Properties predicted by machine learning for materials that may not exist.

Crystal; Space group; System; Functional; Remark; Result
amorphous H58N19B16Ge7 at 2.261 g/cm³; -; -; ML-r2SCAN+rVV10; a learned potential made the glass; ΔE_form -0.26 eV/atom
Mg0.3125Cd0.6875Te/InSb heterostructure, (001) orientation, at the in-plane lattice constant of CdTe; -; -; ML-HSE06 with spin–orbit coupling; this method failed a lab check; VBM of Cd0.6875Mg0.3125Te relative to InSb -0.90 eV
Pb2VO2F5(110); P-1, #2; from the bulk band edges; ML-r2SCAN; -; ionisation energy 7.07 eV
a-Si23.1La4.7Al4.3Sc4O60.8N3.2; -; -; an ML model of a learned potential; -; density 3.07 g/cm^3
Y6Ti4C8Te; P2/m, #10; -; ML-r2SCAN; -; predicted energy band gap 0.00 eV
Ba4Y2Cu6NiO15; Cmmm; -; ML-r2SCAN; -; predicted energy band gap 0.00 eV
a-Si0.7Mg0.3O1.7/SiGe3 stack; -; -; ML-r2SCAN with hybrid band edges; "a learned potential made the glass; this method failed a lab check"; ΔEc (barrier for electrons) 3.48 eV
PtTeO3; P21/m, #11; -; ML-r2SCAN; -; high-frequency relative permittivity 5.63
Al2Mo3O12; Pbcn; (100) surface; ML-r2SCAN; -; ionisation energy 8.43 eV
CaZnF4(001)/Cu2ZnSnS4(100) interface; -; -; ML-r2SCAN+rVV10 with HSE06 band edges; -; VBM of CaZnF4 relative to Cu2ZnSnS4 -4.65 eV
amorphous titanium silicon scandium oxide (Ti0.6Si0.28Sc0.12O1.94); -; -; ML-r2SCAN; a learned potential made the glass; energy of formation per atom -2.99 eV/atom
Ba2Rh2Sn(001); Immm, #71; -; ML-r2SCAN; -; work function φ 1.58 eV
Ga0.3125Al0.6875Sb/InSb0.125As0.875 heterostructure, (001) orientation, at the in-plane lattice constant of InP; -; -; ML-HSE06 with spin–orbit coupling; this method failed a lab check; CBM of InAs0.875Sb0.125 relative to Al0.6875Ga0.3125Sb -1.06 eV
Sc2CrCoB3O10; P212121, #19; -; ML-r2SCAN; -; static dielectric constant 10.8
IrCoPt6; P4/mmm, #123; -; ML-r2SCAN; -; plasma energy ħω_p 5.14 eV
LiAlSnS4; Imma, #74; -; ML-r2SCAN and r2SCAN+rVV10; -; static dielectric constant 11.4
a-Si31.2Ti4.3O51.6N12.9; -; -; ML-HSE06; a learned potential made the glass; predicted electronic gap counting tail states 3.36 eV
Ga0.75In0.25As/Al0.5Ga0.5As0.6875Sb0.3125 heterostructure, (001) orientation, at the in-plane lattice constant of InP; -; -; ML-HSE06 with spin–orbit coupling; this method failed a lab check; CBM of Al0.5Ga0.5As0.6875Sb0.3125 relative to In0.25Ga0.75As 0.76 eV
MgV4O10; Amm2, #38; -; ML-r2SCAN+U; -; electron band mass 5.6 m0
CaPdAuAl2; C2/m, #12; -; ML-r2SCAN; -; predicted energy band gap 0.00 eV
Sc3CuGeS7; P63; Ge on Sc's site, in the growth that favours it most; ML-r2SCAN with HSE06 band edges; further charges may be stable; defect formation energy with EF halfway between the VBM and CBM 0.58 eV
Ba9Al12Rh2Au4; Immm; -; ML-r2SCAN; -; plasma energy ħω_p 2.18 eV
La3YO6; R-3, #148; -; ML-HSE06; -; static dielectric constant 15.9
Cu2Se3; P63/mmc, #194; -; ML-r2SCAN; -; resistivity ρ at 300 K 67 micro-ohm cm